Estimates, from a fitted model

Columns: ML-estimated band-gap energy [eV]; ML-estimated heat of formation [eV/atom]; ML-estimated melting point [K]; ML-estimated volume per atom [Å³ per atom]; ML-estimated total thermal conductivity [W/(m K)]
MgGeAs2: 1.49, -0.34, 1056, 24.3, 8
Ba3NaInH2S5: 2.77, -1.5, 1140, 24.2, 0.71
FZnCs: 3.61, -1.8, 775, 26.2, 4.3
Gd2H2O5Rb2: 5.00, -2.5, 1276, 15.09, 1.5
Li2TeGeS4: 2.25, -0.77, 876, 21.8, 1.7
Ti2ON2: 1.50, -2.1, 2035, 11.14, 7.7
NO7Cl2: 5.23, -0.09, 268, 14.91, 1.7
Ba5Co6Hg2B6O25: 1.91, -2.2, 1379, 12.65, 2.3
Bi1.37Sb0.63Se3: 0.73, -0.27, 957, 27.8, 0.62
CaCoSi2S0.05O5.95: 3.96, -2.9, 1619, 11.18, 4.1
Cd0.18Ga0.82Sb0.8Te0.2: 0.80, -0.26, 976, 29.2, 4.6
Sn0.13Ca0.87S: 3.15, -2.2, 1937, 23.2, 2.4
Li5GeP3 (P21/c, monoclinic): 1.87, -0.68, 1267, 16.44, 4.4
TmZnAsSe0.08S0.92 (P4/nmm, tetragonal): 1.49, -1.3, 1718, 21.5, 2.2
K4Sn3Se15: 1.85, -0.64, 769, 29.7, 0.8
Na2CoSe1.94S0.06: 1.58, -0.9, 1037, 23.3, 1.6
HgGaSbTe: 0.28, -0.21, 862, 30.6, 1.9
K0.5Rb0.5B3P2Se10: 2.49, -0.37, 768, 25.1, 1.2
NaSc3(ClO2)2: 5.58, -3.3, 1848, 15.30, 5.0
Cs2VCuS4: 1.80, -1.1, 1130, 29.3, 1.0
Ba2.97Sr0.03Hf2O7: 4.94, -3.6, 2468, 15.90, 2.5
LiCaP0.8Sb0.2O4 (Cmcm, orthorhombic): 6.09, -2.9, 1621, 11.66, 2.6
BiBr5.84Cs2I0.16Li: 2.67, -1.5, 826, 35.8, 0.25
RbCu2TeS6: 1.81, -0.38, 772, 23.5, 0.8
Cs2In3CuSe6: 1.66, -0.9, 1065, 31.9, 0.61
YP0.08N0.92O4: 4.61, -1.9, 1212, 11.99, 3.8
AgAl0.08Ga0.92O2: 2.61, -1.5, 1564, 12.24, 4.4
Nb0.8Ta0.2CuO3: 1.83, -2.2, 1338, 13.11, 1.5
Rb3AlP2 (P21/c, monoclinic): 1.59, -0.65, 1017, 32.8, 1.0
InAlTe2 (P-6m2, hexagonal): 0.86, -0.47, 1035, 29.9, 1.0
Yb(AsS2)2: 1.53, -0.8, 955, 23.2, 1.4
S4Bi4BrCl3: 1.85, -0.68, 807, 25.6, 0.78